Surrogate-model predictions

| Crystal | Functional | Remark | Work of separation [J/m²] |
|---|---|---|---|
| cubic RuS2 (100)/perovskite KMgH3 (100) junction | ML-r2SCAN+rVV10 | - | 0.88 |
| cubic Ca (111)/orthorhombic Zr3AlN (001) junction | ML-r2SCAN+rVV10 | - | 1.68 |
| cubic SrS (100)/rhombohedral CrCl3 (0001) junction | ML-r2SCAN+rVV10 | - | 0.26 |
| trigonal Ta2C (01-11)/tetragonal V3B2 (100) junction | ML-r2SCAN+rVV10 | - | 5.41 |
| tetragonal Sn (101)/orthorhombic SrGa2Te4 (010) junction | ML-r2SCAN+rVV10 | this method failed a lab check: work of separation | 0.46 |
| hexagonal AlN (10-10)/rhombohedral BiAlO3 (11-20) junction | ML-r2SCAN+rVV10 | - | 2.27 |
| P-31c Ti3O(0001) on F-43m ZnTe(111)A | ML-r2SCAN+rVV10 | this method failed a lab check: work of separation | 2.22 |
| Cmcm Zr3AlN(010) on I41/amd Sn(101) | ML-r2SCAN+rVV10 | - | 3.2 |
| Rh (001) coating on CoSi (001) | ML-r2SCAN+rVV10 | this method has passed no lab check, and failed one on pairs that react | 4.41 |
| rhombohedral Bi4Se3 (0001)/bcc Mo (111) junction | ML-r2SCAN+rVV10 | - | 2.15 |
| tetragonal Ta5Ge3 (110)/MAX-phase V2GaC (0001) junction | ML-r2SCAN+rVV10 | - | 5.24 |
| hexagonal Tc (0001)/rhombohedral KHoS2 (0001) junction | ML-r2SCAN+rVV10 | this method failed a lab check: work of separation | 0.4 |
| Pm-3m ZrRh3(100) on P42/mnm MoO2(100) | ML-r2SCAN+rVV10 | - | 2.56 |
| Pnnm CuSe2(010) on I4/mcm Ba3SiO5(112) | ML-r2SCAN+rVV10 | this method failed a lab check: work of separation | 0.51 |
| MAX-phase V2GaC (0001)/orthorhombic Ca2Si (011) junction | ML-r2SCAN+rVV10 | this method failed a lab check: work of separation | 2.36 |
| tetragonal BAsO4 (100)/tetragonal BaAu2O4 (112) junction | ML-r2SCAN+rVV10 | - | 1.63 |
| P63/mmc WB2(10-12) on Fm-3m Au(100) | ML-r2SCAN+rVV10 | - | 3.09 |
| trigonal Ta2C (10-10)/tetragonal TaTe4 (100) junction | ML-r2SCAN+rVV10 | - | 2.55 |
| orthorhombic Ag3Sn (100)/hexagonal Tm (0001) junction | ML-r2SCAN+rVV10 | - | 2.71 |
| orthorhombic HfTe5 (021)/hexagonal WC (10-11) junction | ML-r2SCAN+rVV10 | - | 2.06 |
| tetragonal Ta2B (211)/hexagonal Ru (0001) junction | ML-r2SCAN+rVV10 | - | 5.62 |
| Pnnm NiSb2(010) on Im-3m Ta(110) | ML-r2SCAN+rVV10 | - | 2.62 |
| Pm-3m YPd3(111) on P4/nmm BaHfN2(001) | ML-r2SCAN+rVV10 | this method failed a lab check: work of separation | 1.15 |
| trigonal Co2AlSi2 (0001)/trigonal Sb2Te (0001) junction | ML-r2SCAN+rVV10 | - | 0.69 |